Task: estimate the ML-hybrid DFT (HSE06) result for a hafnium dopant on a calcium site (Hf$_{Ca}$) in calcium orthosilicate (Ca$_2$SiO$_4$) (P2$_1$/c) (remark: further charges may be stable).
Answer: ε(0/−1) − E$_v$ 6.31 eV

Q: What does ML-r2SCAN with HSE06 band edges give for an aluminum dopant on a titanium site (Al$_{Ti}$) in ordered Hf$_{0.5}$Ti$_{0.5}$S$_2$ (P2/c) (remark: further charges may be stable)?
A: The ε(0/−1) − E$_v$ is 0.03 eV.

Q: What does ML-hybrid DFT (HSE06) give for an oxygen-site vacancy (V$_{O}$) in silicon(IV) oxide (SiO$_2$) (I$\bar{4}$2d) (remark: further charges may be stable)?
A: The ε(0/−1) − E$_v$ is 7.34 eV.

Task: estimate the ML-r2SCAN with HSE06 band edges result for a nitrogen dopant on a sulfur site (N$_{S}$) in SnRhS (P2$_1$/c) (remark: further charges may be stable).
Answer: ε(0/−1) − E$_v$ 0.11 eV